Properties predicted by machine learning for materials that may not exist (not simulated directly).

* CaAgAu<sub>3</sub> in Cmcm: ML-DFT-r2SCAN ε<sub>1</sub> at 633 nm -10.2
* PbSn in F-43m: ML-DFT-r2SCAN ε<sub>1</sub> at 633 nm 4.7
* LaMgAs<sub>2</sub>Al<sub>2</sub> in P-3m1: ML-DFT-r2SCAN ε<sub>1</sub> at 633 nm 6.5
* S<sub>3</sub>AgGa<sub>12</sub> in P4/mmm: ML-DFT-r2SCAN ε<sub>1</sub> at 633 nm -23.6